Learned estimates of DFT results for real and hypothetical materials:

ML-DFT-r2SCAN predicts that amorphous Ti49K41Na10 oxide (remark: a learned potential made the glass) has a zero-frequency dielectric constant of 13.

ML-DFT-r2SCAN predicts that amorphous 42.9HfO$_2$-38.1ZrO$_2$-13.7La$_2$O$_3$-5.4Ga$_2$O$_3$ (mol%) (remark: a learned potential made the glass) has a zero-frequency dielectric constant of 21.

ML-DFT-r2SCAN predicts that amorphous 79.5SiO$_2$-11.4Li$_2$O-9Na$_2$O (mol%) (remark: a learned potential made the glass) has a zero-frequency dielectric constant of 5.4.

ML-DFT-r2SCAN gives amorphous Hf$_{0.81}$Lu$_{0.19}$O$_{1.16}$N$_{0.497}$ (remark: a learned potential made the glass) a zero-frequency dielectric constant of 22.

ML-DFT-r2SCAN predicts that amorphous Si79Al13B4Mo4 oxynitride with 39% N (remark: a learned potential made the glass) has a zero-frequency dielectric constant of 6.3.

ML-DFT-r2SCAN predicts that amorphous In84Hf16 oxide (remark: a learned potential made the glass) has a zero-frequency dielectric constant of 17.

ML-DFT-r2SCAN predicts that amorphous 77.3ZnO-10.5Ga$_2$O$_3$-12.2SnO$_2$ (mol%) (remark: a learned potential made the glass) has a zero-frequency dielectric constant of 13.

ML-DFT-r2SCAN gives amorphous Si$_{82}$B$_5$N$_{13}$ (ρ = 2.233 g/cm³) (remark: a learned potential made the glass) a zero-frequency dielectric constant of 16.

ML-DFT-r2SCAN predicts that amorphous 48.2SiO$_2$-28.7SrO-20.5BaO-2.6Al$_2$O$_3$ (mol%) (remark: a learned potential made the glass) has a zero-frequency dielectric constant of 10.

ML-DFT-r2SCAN gives amorphous Zr53Zn37Cu10 oxide (remark: a learned potential made the glass) a zero-frequency dielectric constant of 20.

ML-DFT-r2SCAN predicts that amorphous In73Ga18Si9 oxide (remark: a learned potential made the glass) has a zero-frequency dielectric constant of 14.

ML-DFT-r2SCAN predicts that amorphous Ge34In14Sb52 (remark: a learned potential made the glass) has a zero-frequency dielectric constant of 32.

ML-DFT-r2SCAN predicts that amorphous Si$_{0.76}$Al$_{0.24}$O$_{1.586}$N$_{0.196}$ (remark: a learned potential made the glass) has a zero-frequency dielectric constant of 5.0.

ML-DFT-r2SCAN gives amorphous Si88Bi12 oxide (remark: a learned potential made the glass) a zero-frequency dielectric constant of 4.9.

ML-DFT-r2SCAN predicts that amorphous Si$_{0.72}$B$_{0.28}$O$_{0.674}$N$_{0.791}$ (remark: a learned potential made the glass) has a zero-frequency dielectric constant of 5.7.

ML-DFT-r2SCAN predicts that amorphous 48.4Ta$_2$O$_5$-43.8SiO$_2$-7.8B$_2$O$_3$ (mol%) (remark: a learned potential made the glass) has a zero-frequency dielectric constant of 11.